Values estimated by a neural network for possibly hypothetical materials (not calculations).

Task: estimate the ML-r²SCAN+rVV10 result for the Ni(111)/TaSi2(0001) interface (remark: this method failed a lab check).
Answer: interfacial cleavage energy 4.94 J m⁻²

Q: What does ML-r²SCAN+rVV10 give for the Pd(001)/baddeleyite-type HfO2(001) interface (remark: this method failed a lab check)?
A: The interfacial cleavage energy is 1.48 J m⁻².

Q: What does ML-r²SCAN+rVV10 give for the Cr(110)/α-silicon nitride-type Si3N4(0001) interface (remark: this method failed a lab check)?
A: The interfacial cleavage energy is 3.05 J m⁻².

Q: What does ML-r²SCAN+rVV10 give for the W(110)/VB(111) interface (remark: this method failed a lab check)?
A: The interfacial cleavage energy is 5.69 J m⁻².

Task: estimate the ML-r²SCAN+rVV10 result for CuAu(101) on Mg2SiO4(100) (olivine structure) (remark: this method failed a lab check).
Answer: interfacial cleavage energy 0.88 J m⁻²

Task: estimate the ML-r²SCAN+rVV10 result for the Mg(0001)/ZnO(11−20) interface (remark: this method failed a lab check).
Answer: interfacial cleavage energy 1.63 J m⁻²

Task: estimate the ML-r²SCAN+rVV10 result for the Au(001)/NiGe(111) interface (remark: this method failed a lab check).
Answer: interfacial cleavage energy 2.27 J m⁻²

Q: What does ML-r²SCAN+rVV10 give for the Ca(111)/Li-terminated LiAlO2(101) interface (remark: this method failed a lab check)?
A: The interfacial cleavage energy is 0.88 J m⁻².

Q: What does ML-r²SCAN+rVV10 give for Os(0001) on Ga2O3(0001) (corundum structure) (remark: this method failed a lab check)?
A: The interfacial cleavage energy is 1.38 J m⁻².

Task: estimate the ML-r²SCAN+rVV10 result for Cu(111) on Al-ended Ti2AlC(0001) (211 MAX structure) (remark: this method failed a lab check).
Answer: interfacial cleavage energy 3.29 J m⁻²

Q: What does ML-r²SCAN+rVV10 give for the La(001)/corundum-type Al2O3(0001) interface (remark: this method failed a lab check)?
A: The interfacial cleavage energy is 1.75 J m⁻².

Q: What does ML-r²SCAN+rVV10 give for the Sb(0001)/HfC(110) interface (remark: this method failed a lab check)?
A: The interfacial cleavage energy is 2.11 J m⁻².